Compound  Space group  Functional  Ionisation energy [eV]
ordered InAs0.75P0.25(010) surface  Pmn2_1  ML-r2SCAN+rVV10  5.10